# Predictions of a model fitted to DFT for materials that may not exist

TaAs(103) (I4₁md)/AlN(112̄0) (P6₃mc) stack by ML-r2SCAN+rVV10 (remark: this method failed a lab check) => separation work 1.14 J/m^2
TiSi₂(001) (Fddd)/ScAlO₃(110) (Pnma) stack by ML-r2SCAN+rVV10 (remark: this method failed a lab check) => separation work 1.59 J/m^2
K₂S(110) (Fm3̄m)/AgInS₂(101) (I4̄2d) stack by ML-r2SCAN+rVV10 (remark: this method failed a lab check) => separation work 0.81 J/m^2
Pca21 Bi2MoO6(100) on R-3m YOF(0001) by ML-r2SCAN+rVV10 (remark: this method failed a lab check) => separation work 0.70 J/m^2
Co₃O₄(100) (Fd3̄m)/Li₃P(101̄0) (P6₃/mmc) stack, lattice match 3 by ML-r2SCAN+rVV10 (remark: this method failed a lab check) => separation work 2.21 J/m^2
VNi₃(001) (I4/mmm)/C(110) (Fd3̄m) stack by ML-r2SCAN+rVV10 (remark: this method failed a lab check) => separation work 5.67 J/m^2
AgInSe₂(103) (I4̄2d)/Co₂MnSi(111) (Fm3̄m) stack, lattice match 2 by ML-r2SCAN+rVV10 (remark: this method failed a lab check) => separation work 2.65 J/m^2
Bi(0001) (R3̄m)/Ho(0001) (P6₃/mmc) stack by ML-r2SCAN+rVV10 (remark: this method failed a lab check) => separation work 1.79 J/m^2